{"compound": "cadmium (0001) on Al2SiO5 (001) (andalusite structure)", "method": "ML-r²SCAN+rVV10", "remark": "this method failed a lab check", "separation work [J/m^2]": 0.59}
{"compound": "HfPd3 on a 6H-SiC (000-1) substrate", "method": "ML-r²SCAN with HSE06 band edges", "remark": "this method failed a lab check", "n-type barrier height [eV]": 1.01}
{"compound": "W2CuZn2O8", "space_group": "P21/c, #14", "method": "ML-r²SCAN+U", "me* [m_e]": 4.2}
{"compound": "Tm2Ir2O7", "space_group": "Fd-3m", "method": "ML-PBEsol+U", "remark": "without LO-TO splitting", "highest phonon wavenumber at q = 0 (without LO–TO splitting) [1/cm]": 715}
{"compound": "Zn6Si2O9Te", "space_group": "Fm-3m, #225", "system": "(331) surface", "method": "an ML model of the study of adsorption in HSE06 (starting from r²SCAN's structures)", "hybrid-DFT (HSE06) adsorption energy for *H [eV]": -0.84}
{"compound": "Sr2Ti6O13", "space_group": "C2/m", "method": "ML-HSE06", "electronic dielectric constant": 5.83}
{"compound": "rhombohedral RbLaO2 (0001) covered by tetragonal RbAgO (101)", "method": "ML-r²SCAN+rVV10", "remark": "this method failed a lab check", "ideal work of separation (W_sep) [J/m^2]": 0.58}
{"compound": "platinum ditelluride–ML WSSe (S side down) interface", "method": "ML-r²SCAN+rVV10 with HSE06 band edges", "remark": "this method failed a lab check", "n-type barrier height [eV]": 0.44}
{"compound": "Ta3TiC4", "space_group": "Cmmm, #65", "method": "ML-r²SCAN", "bare plasma frequency ωpl [eV]": 6.86}
{"compound": "In6Ga3As2Au3Se12", "space_group": "C2/c, #15", "method": "ML-r²SCAN", "remark": "without LO-TO splitting", "highest phonon wavenumber at q = 0 (without LO–TO splitting) [1/cm]": 267}
{"compound": "P4132 Mo3Al2C(100) on R-3m GeSb2Te4(0001)", "method": "ML-r²SCAN+rVV10", "remark": "this method failed a lab check", "ideal work of separation (W_sep) [J/m^2]": 1.71}
{"compound": "RuPd on amorphous SiO2", "method": "ML-r²SCAN", "remark": "a learned potential made the glass", "unrelaxed work of adhesion [J/m^2]": 0.41}
{"compound": "GaCuSr4", "space_group": "C2/c, #15", "method": "ML-r²SCAN", "bare plasma frequency ωpl [eV]": 2.10}
{"compound": "monolayer PtSe2 on Pd(111)", "method": "ML-r²SCAN+rVV10", "rigid work of separation [J/m^2]": 1.69}
{"compound": "Pt3Sn (111) on sodium tantalate (120) (orthorhombic perovskite structure)", "method": "ML-r²SCAN+rVV10 with HSE06 band edges", "n-type barrier height [eV]": 0.64}
{"compound": "FeMnSr2O3Se", "space_group": "P4/nmm, #129", "system": "neutral V_Se defect, Se-rich", "method": "ML-r²SCAN", "formation energy [eV]": 4.13}